Machine-learning estimates, not calculations

Q: What does ML-r2SCAN+rVV10 give for tetragonal HfSiS(001) on a L12 Ni3Si(110) substrate?
A: The W_sep is 2.26 J/m^2.

Task: estimate the ML-r2SCAN+rVV10 result for R-3m Sr3V2O8(01-12) on Pnma CaTiO3(100).
Answer: W_sep 1.23 J/m^2

Task: estimate the ML-r2SCAN+rVV10 result for orthorhombic NiSi(001) on a cubic CuBr(110) substrate (remark: this method failed a lab check: work of separation).
Answer: W_sep 1.25 J/m^2

Q: What does ML-r2SCAN+rVV10 give for trigonal Co2AlSi2(0001) on a cubic HfW2(111) substrate?
A: The W_sep is 4.56 J/m^2.

Q: What does ML-r2SCAN+rVV10 give for orthorhombic PtSi(100) on an orthorhombic Ag2SeO4(001) substrate (remark: this method failed a lab check: work of separation)?
A: The W_sep is 2 J/m^2.

Q: What does ML-r2SCAN+rVV10 give for orthorhombic Ir2Si(001) on an orthorhombic CsO(011) substrate (remark: this method failed a lab check: work of separation)?
A: The W_sep is 0.7 J/m^2.

Task: estimate the ML-r2SCAN+rVV10 result for P6/mmm LaGa2(0001) on P63mc AlN(11-20) (remark: this method failed a lab check: work of separation).
Answer: W_sep 1.99 J/m^2

Task: estimate the ML-r2SCAN+rVV10 result for face-centered cubic Pt(100) on a γ-Mg2GeO4(110) substrate (remark: this method failed a lab check: work of separation).
Answer: W_sep 1.9 J/m^2